Machine-learning estimates, not calculations

We ran ML-estimated HSE06 on one Ni atom in an interstitial position as a nearest neighbour of Ni at a site normally held by Si in diamond cubic Si (Fd-3m) (remark: shallow levels aren't counted) and found that its transition level above valence band (0/-1) is 0.8 eV.
When N at an O site beside N at an O site in monoclinic HfO2 is calculated with ML-estimated HSE06, the association energy for N_O(-1) + N_O(-1) → N_O–N_O(-2) is -0.29 eV.
We ran ML-estimated HSE06 on Te at an O site next to a C_i interstitial in wurtzite ZnO and found that its binding energy with pair and constituents neutral is 0.25 eV.
When Nb on Zr's site next to interstitial C in monoclinic ZrO2 (P21/c) is calculated with estimated HSE06, the binding energy, neutral complex from neutral partners is 1.11 eV.
We ran surrogate HSE06 on Mg on Zr's site next to Ti on Si's site in zircon-type ZrSiO4 and found that its binding energy (positive if they attract) (Mg_Zr(-2) + Ti_Si(0) → Mg_Zr–Ti_Si(-2)) is 0.27 eV.
When the Ni_Ce-O_i pair in ceria (CeO2) is calculated with ML-predicted HSE06, the energy gain upon Ni_Ce(0) + O_i(+1) → Ni_Ce–O_i(+1) is 1.22 eV.
When the nearest-neighbour pair of one Be atom in an interstitial position and a single P atom replacing Si in 3C-SiC is calculated with ML-estimated HSE06, the defect-pair binding energy for P_Si(+1) + Be_i(0) → P_Si–Be_i(+1) is 0.25 eV.
We ran ML-predicted HSE06 on substitutional Y on the Ga site immediately neighbouring the P-on-N substitution in wurtzite GaN (P63mc) (remark: shallow levels aren't counted) and found that its +4/+1 level relative to the VBM is 0.13 eV.
When N on O's site next to Zn on Al's site in θ-Al2O3 is calculated with estimated HSE06, the pair binding energy at total charge 0 is 0.96 eV.
When the nearest-neighbour configuration of Sr on the Ga sublattice and interstitial Li in CuAu-I ordered InGaAs2 (P-4m2) (an ordered alloy) is calculated with ML-predicted HSE06, the charge-conserving binding energy for Sr_Ga(-1) + Li_i(+1) → Sr_Ga–Li_i(0) is 0.47 eV.
When B(i) [-1] in Y2O3 (Ia-3) (bixbyite) is calculated with ML-r2SCAN, the migration enthalpy is 1.54 eV.
When the -2 state of vacancy-mediated Be_C (V_C partner) in C (Fd-3m) (diamond-cubic) is calculated with surrogate r2SCAN, the migration barrier is 4.89 eV.